Estimates, from a fitted model

Table. ML-estimated thermal conductivity κ [W/(cm K)].
Bi0.6B1.4O3 (P31c, no. 159), 0.0267
K6Si2NiO8, 0.0132
KVSe2 (potassium vanadium selenide) (R-3m, no. 166), 0.0183
Mn3Si2S6, 0.0293
Nb4SiBi4, 0.0370
Lu0.3Ti0.7IrSb (lutetium titanium iridium antimonide), 0.052
Pnma In2CO4, 0.0336
CuH10CO8, 0.0195